Surrogate-model predictions

At the ML-HSE06 level, one Zn atom in place of a host Si atom directly beside a single Br atom replacing O in α-quartz SiO2 shows a neutral-state association energy of 6.78 eV. According to surrogate HSE06, a complex of a La_Hf substitution and a fluorine atom at an interstitial site in monoclinic HfO2 (remark: shallow levels aren't counted) has a transition level above valence band (+1/0) of 0.41 eV. According to ML-estimated r2SCAN, the +3 state of Al_int in ZrO2 (monoclinic) has a migration energy of 2.26 eV. At the estimated HSE06 level, the Be_Ga-O_i complex in β-Ga2O3 (space group C2/m) shows a binding energy with pair and constituents neutral of 1.58 eV. At the ML-estimated r2SCAN level, Be_Cu with a neighbouring V_Cu in Cu (space group Fm-3m) (fcc) shows an energy barrier for diffusion (excluding formation) of 0.76 eV. According to ML-predicted HSE, yttrium replacing aluminum next to interstitial vanadium in alpha-aluminum(III) oxide (space group R-3c) (remark: shallow levels aren't counted) has a (3+/2+) defect level below the bottom of the conduction band of 5.84 eV. According to estimated HSE06, substitutional Ga on the C site immediately neighbouring Pt substituting for C in zinc-blende SiC (remark: shallow levels aren't counted) has a 0/-1 charge-state transition energy above the VBM of 1.78 eV. According to surrogate HSE06, Al on the Sc sublattice adjacent to P occupying one Sc site in cubic Sc2O3 (remark: shallow levels aren't counted) has a E(+2/0) − E_VBM of 3.93 eV. According to ML-predicted HSE06, a complex of a sodium atom occupying a zirconium site and tantalum substituting for hafnium in HfZrO4 (space group Pc) (an ordered alloy) (remark: shallow levels aren't counted) has a thermodynamic charge transition level (-4/-6) from the valence band of 5.51 eV. At the ML-predicted HSE06 level, substitutional Si on the Ge sublattice diffusing with a Ge vacancy [0] in germanium shows an energy barrier for diffusion (excluding formation) of 1 eV. At the ML-estimated HSE06 level, Pt on Si's site next to interstitial vanadium (V, which isn't a vacancy) in diamond cubic Si (space group Fd-3m) shows a binding energy Eb (neutral pair from neutral constituents, energy cost of separating the pair) of 1.6 eV. According to ML-predicted HSE06, the interstitial Mo atom carrying total charge +4 in TiO2 (rutile) has a migration energy of 1.58 eV.